Estimated by a model fitted to DFT

| compound | functional | remark | work of separation [J m⁻²] |
|---|---|---|---|
| Al(001)/rock salt-structured ZrN(110) | surrogate r2SCAN+rVV10 | this method has passed no lab check, and failed one on pairs that react | 3 |